- Zn0.0625Cd0.9375Te/Hg0.0625Cd0.9375Te on CdTe(001): ML-HSE06 + SOC (remark: this method failed a lab check) valence band offset ΔE_v (positive if lower in Hg0.0625Cd0.9375Te) 0.0 eV